Estimates, from a fitted model

Columns: ML-estimated Debye temperature [K]; ML-estimated rigidity modulus [GPa]; ML-estimated volume per atom [Å³]
Ga2ILa2 is 237 30 28.2
ZnPt3N is 214 60 13.35
WNi2As2 is 285 55 14.02
Sm2Te2O7 is 316 38 15.11
ZrPt2 is 248 65 17.01
Pd3SnAs7 is 270 43 19.42
La2Fe12P7 is 461 80 13.33
Nb0.4Ru1.6 (#123) is 429 130 14.42